According to ML-r²SCAN, TiCrAsC in P63mc has a predicted energy gap of 0.00 eV.
According to ML-SCAN, cubic Ag3 Nb1 Se4 in P-43m has a predicted energy gap of 1.57 eV.
According to ML-r²SCAN+rVV10, monoclinic C5H6LiNO3 in P21 has a predicted energy gap of 4.11 eV.
At the ML-r²SCAN level, orthorhombic Au7 Cr8 S32 Sn8 Tl1 in Imma shows a predicted energy gap of 0.05 eV.
At the ML-r²SCAN level, monoclinic Al1 Ge1 La2 in P21/m shows a predicted energy gap of 0.00 eV.
According to ML-r²SCAN+rVV10, monoclinic ordered Mg0.5Cd0.5Te0.5Se0.5 in Cc has a predicted energy gap of 1.92 eV.
According to ML-r²SCAN, cubic Ga1 Sc1 in Pm-3m has a predicted energy gap of 0.00 eV.
At the ML-r²SCAN level, Ba6MgAg5 in Cmmm shows a predicted energy gap of 0.00 eV.